hexagonal BaY3Te4 [P63mc]
functional: ML-HSE
predicted band gap: 0.0 eV

In0.4375Ga0.5625Sb/In0.6875Ga0.3125As0.6875Sb0.3125 on InAs0.5P0.5(001)
functional: ML-HSE06 with spin–orbit coupling
remark: this method failed a lab check
valence band offset of In0.4375Ga0.5625Sb with respect to In0.6875Ga0.3125As0.6875Sb0.3125: 0.5 eV

tetragonal BaLaBi [I4/mmm]
functional: ML-r2SCAN+rVV10
formation energy per atom: -0.9 eV per atom

orthorhombic KLiBa2(O2)F4 [Cmc21], (100)-oriented surface
functional: ML-r²SCAN
ionization energy: 3.7 eV

cubic Rb3TaSe4 [P-43m], V_Se[0], Se-rich
functional: ML-r²SCAN
E_form: 4.0 eV

trigonal SrLa2Bi3 [P-3m1], (0001)-oriented surface
functional: ML-r2SCAN+rVV10
vacuum work function: 2.8 eV

trigonal ordered Zn0.5Cd0.5Se [P3m1], Cr_Zn
functional: ML-r2SCAN+rVV10 with HSE06 band edges
remark: further charges may be stable
ε(0/+) − Ev: 0.6 eV

Ga27.6Sc9.9Zr5.6O35.2N21.6 glass
functional: ML-r2SCAN+rVV10
remark: a learned potential made the glass
dens.: 5.0 g/cm³

cubic CuCo [Pm-3m], (110)-oriented surface
functional: an ML model of the study of adsorption in HSE06 (starting from r2SCAN's structures)
ΔE_ads(CO) at the HSE06 level: -1.6 eV

SrZr3As4 [I4/mmm], (100) surface
functional: ML-r2SCAN+rVV10
vacuum work function: 3.5 eV

tin scandium indium oxide glass (Sn0.64Sc0.2In0.16O1.82)
functional: ML-r2SCAN with HSE06's shift
remark: a learned potential made the glass; this method failed a lab check
predicted Tauc gap energy ET: 2.7 eV

a-Sn0.9Tb0.1O1.95 in contact with 4H-SiC
functional: ML-r2SCAN with hybrid band edges
remark: a learned potential made the glass; this method failed a lab check; 4f levels left out
conduction band offset of Sn0.9Tb0.1O1.95 with respect to 4H-SiC: -1.8 eV

triclinic LaPSe3S [P-1], Ca_La
functional: ML-HSE
remark: further charges may be stable
ε(0/+) − Ev: 0.4 eV

orthorhombic SrLaSi4 [Cmcm]
functional: ML-r²SCAN
bulk modulus B0: 64 GPa

Cu3Tl2Zn [P63/mmc]
functional: ML-r2SCAN, quasi-harmonic to first order
r²SCAN orientation-averaged coefficient of linear thermal expansion at room temperature: 23 ×10⁻⁶ K⁻¹

CoBaF6 [P21/c]
functional: ML-r²SCAN
CBM effective mass: 32 m₀

trigonal Sc3SiGe3B9O24 [P3]
functional: ML-r²SCAN
remark: without LO-TO splitting
top zone-centre optical mode: 1426 cm^-1

CaNb2O6(100)/YScO3(100)
functional: ML-r2SCAN+rVV10
remark: this method failed a lab check
ideal work of separation: 1.2 J m⁻²

tetragonal Ta4NiGa [I422]
functional: ML-r²SCAN
bulk modulus B0: 216 GPa

Sn(100) on Ti-ended Ti2GaC(0001) (211 MAX structure)
functional: ML-r2SCAN+rVV10
remark: this method failed a lab check
ideal work of separation: 3.4 J m⁻²

glassy W-Fe-P (44 at.% Fe and 7 at.% P, balance W)
functional: ML-r²SCAN
remark: a learned potential made the glass
dens.: 14.1 g/cm³

BaPuO3 [Pnma]
functional: ML-r2SCAN+U
effective mass (holes): 2.8 m₀

tetragonal Ba2UPuO6 [I4/m]
functional: ML-r2SCAN+U
remark: without LO-TO splitting
top zone-centre optical mode: 656 cm^-1

Mg0.6875Cd0.3125S/ZnS heterojunction, coherently strained to (001)-oriented GaAs
functional: ML-HSE06 with spin–orbit coupling
remark: this method failed a lab check
conduction band offset of ZnS with respect to Cd0.3125Mg0.6875S: 0.1 eV